Machine-learning estimates, not calculations

We ran ML-HSE06 on a Sc substitutional on Hf paired with a La substitutional on Hf (Sc_{Hf}–La_{Hf}) in HfSiO4 (hafnium silicate) (I4_1/amd) (remark: shallow levels aren't counted) and found that its transition level above valence band (0/-1) is 0.71 eV.
We ran estimated HSE06 on a S substitutional on O paired with an Al substitutional on Zr (S_{O}–Al_{Zr}) in monoclinic zirconia (P2_1/c) and found that its binding energy (positive if they attract) (between neutral defects) is 2.12 eV.
When a N interstitial paired with a Cu interstitial (N_{i}–Cu_{i}) in low quartz (silica) is calculated with ML-estimated HSE06, the binding energy (positive if they attract) (Cu_i(+1) + N_i(+1) → Cu_i–N_i(+2)) is -0.49 eV.
When a Cr interstitial paired with an Ag substitutional on Zn (Cr_{i}–Ag_{Zn}) in cubic zinc sulfide is calculated with estimated HSE06 (remark: shallow levels aren't counted), the transition level above valence band (0/-1) is 2.72 eV.